| formula | space group | method | low-frequency dielectric constant |
|---|---|---|---|
| Sr2MnO2Cl2 | C2/m | ML-HSEsol | 10.5 |
| Rb4CdCuGe2S8 | R-3m | ML-r2SCAN | 9.3 |
| Sc2Be2TeSe4 | P6_3/mmc | ML-r2SCAN and r2SCAN+rVV10 | 12.1 |
| ordered MnTi1.5Hf0.5O6 | Cmmm | ML-r2SCAN+U, with PBEsol+U's ε∞ | 66 |
| Ba3Zn6Sb6Te6As4 | P2_1/c | ML-r2SCANh | 19.1 |
| MnPtO4 | P21/c | ML-r2SCAN+U and HSE06 | 16.5 |
| lithium gallium telluride (LiGaTe2) | Pmc2_1 | ML-r2SCAN+rVV10 | 9.1 |
| AgCu3S2 | I-4 | ML-r2SCAN and r2SCAN+rVV10 | 15.9 |
| Li6Cd5SnP4 | I-4 | ML-r2SCAN+rVV10 | 21.1 |
| MgZrN2 | R-3m | ML-r2SCAN | 52.5 |
| ZnCo2SnO4 | C222 | ML-r2SCAN+U and HSE06 | 12.3 |
| PoSe2 | P2 | ML-r2SCAN and r2SCAN+rVV10 | 35.0 |
| Mg3V2O8 | P4332 | ML-r2SCAN+U and HSE06 | 8.4 |
| ZnLa2WO7 | P-4 | ML-r2SCAN | 27.0 |
| orthorhombic perovskite CaCrO3 | - | ML-r2SCAN+U and PBEsol+U | 46.4 |
| Ag4Zr3O8 | R-3m | ML-r2SCAN | 17.0 |
| NaSnP | P3m1 | ML-r2SCAN | 14.5 |
| Na6Ca4CuAuO12 | P21/c | ML-r2SCAN | 12.2 |
| AgMn2InTe4 | I-42m | ML-r2SCAN+rVV10 and PBEsol+U | 10.6 |
| In2SnTe3O13 | R-3c | ML-r2SCANh | 13.0 |
| Ba2GaSbS5 | Pnma | ML-r2SCAN and r2SCAN+rVV10 | 12.7 |
| Ca4V2O9 | P-3c1 | ML-r2SCANh | 21.4 |
| InPS3 | C2/m | ML-r2SCAN+rVV10 and PBEsol+U | 18.7 |
| C12H12N4 | C2/c | ML-r2SCAN+rVV10 and HSE06 | 3.63 |